Learned estimates of DFT results for materials that may not exist (not first-principles results).

Calculations on tetragonal NbRu(110)/cubic RbH(100) with ML-r²SCAN+rVV10 (remark: this method failed a lab check) yield a work of separation per unit area of 1.1 J/m^2.
With ML-r²SCAN+rVV10, we obtain for tetragonal NbP(001)/tetragonal Ba2Nb5O9(001) (remark: this method failed a lab check) a work of separation per unit area of 2.4 J/m^2.
With ML-r²SCAN+rVV10, we obtain for rhombohedral As(0001)/tetragonal In(110) (remark: this method failed a lab check) a work of separation per unit area of 0.6 J/m^2.
Calculations on orthorhombic RuGa2(001)/tetragonal CuBS2(101) with ML-r²SCAN+rVV10 (remark: this method failed a lab check) yield a work of separation per unit area of 1.6 J/m^2.